Estimated by a model fitted to DFT

wurtzite aluminum nitride, I-Ni pair (I_N–Ni_Al) / ML-estimated HSE06 / binding energy (positive if they attract) (Fermi level at the conduction band's bottom) 1.9 eV
theta-alumina [C2/m], Sn-Cu pair (Sn_Al–Cu_i) / surrogate HSE06 / binding energy (positive if they attract) (Sn_Al(-1) + Cu_i(+1) → Sn_Al–Cu_i(0)) 1.2 eV